Machine-learning estimates, not calculations

{"formula": "I4/mcm Ni2B(211) on top of Cmc21 Mg2PN3(100)", "xc": "ML-predicted r2SCAN+rVV10", "remark": "this method failed a lab check: work of separation", "work of separation (WoS) [J m-2]": 1.72}